Estimates, from a fitted model

Columns: ML-estimated Debye temperature [K]; ML-estimated total thermal conductivity [W/(cm K)]; ML-estimated atomic volume Ω [Å³]; ML-estimated compression modulus [GPa]
Fe0.7Ga0.3 382 0.21 12.51 139
PdRu3C 394 0.22 12.40 277
BaLi0.92Ag0.08F2.8O0.1 368 0.019 13.33 69
Ti0.86Fe0.14B2 1086 0.55 8.48 241
NaGe0.06Si0.94 321 0.014 24.2 24.8
DyGaP4 379 0.031 19.69 76
Sr3B3Pb2ClO9 306 0.013 15.15 64
BaMn9Al4 395 0.039 15.85 86
Ba3Zn2NiW2O12 364 0.020 13.02 130
MnGe6Ti6B 481 0.047 14.86 150
LuHfB0.75Si0.25 295 0.13 19.05 106
YMgAs2 302 0.056 22.6 64
tetragonal SrSi3Cu (I4mm) 450 0.39 18.32 82
BiCu4.34Mn2.66O12 469 0.030 10.02 172
AgSrVO4 313 0.013 14.58 73
tetragonal PtAgAs2 (P4/nmm) 205 0.055 18.64 114